Estimates for ideal, clean interfaces

formula, theory, remark, result
TiN(001) on B-ended VB2(0001) (aluminium diboride structure), ML-predicted r2SCAN+rVV10, "this method has passed no lab check, and failed one on pairs that react", ideal work of separation (W_sep) 2.6 J/m²
P-3m1 Ho2O2Se(01-11) on R-3m RbNdS2(10-14), ML-predicted r2SCAN+rVV10, -, separation work 0.6 J/m²
Si(100) (Fd-3m)/YCrO₃(001) (Pnma) interface, ML-predicted r2SCAN+rVV10, -, separation work 2.5 J/m²
Pm-3m MgAu(111) on P63/mcm Zr5Si3(0001), ML-predicted r2SCAN+rVV10, -, separation work 3.3 J/m²